Surrogate-model predictions for known or invented materials (not first-principles results).

hexagonal ordered ZrCd1.5Hg1.5 (space group P63/mmc) | ML-DFT-r2SCAN | compression modulus: 89 GPa
non-crystalline (SiO2)0.857(Ta2O5)0.143 | ML-r²SCAN+rVV10 (remark: a learned potential made the glass) | energy of formation from the elements: -3.0 eV atom⁻¹
FeTiMo15S31 (space group P1), (1-22) surface | ML-DFT-r2SCAN | meta-GGA (r2SCAN) adsorption energy for *H: -0.3 eV
tetragonal Pu5Si3 (space group I4/mcm) | ML-DFT-r2SCAN | Drude plasma frequency: 1.5 eV
bilayer 3R-HfS2 | ML-r²SCAN+rVV10 (remark: this method failed a lab check) | work of separation W_sep: 0.27 J/m²
non-crystalline Si15Te73S12 (at.%) | ML-r²SCAN+D3 (remark: a learned potential made the glass) | form. energy: 0.0 eV atom⁻¹
face-centered cubic Pd(111) contact on t-HfO2(001) | ML-r²SCAN+rVV10 with HSE06 band edges (remark: this method failed a lab check) | E_c − E_F at the interface: 2.4 eV
RbKO (space group P4/nmm) | ML-DFT-r2SCAN | κ_L (avg., isotopically pure, 300 K, r2SCAN-BTE): 1.3 W/mK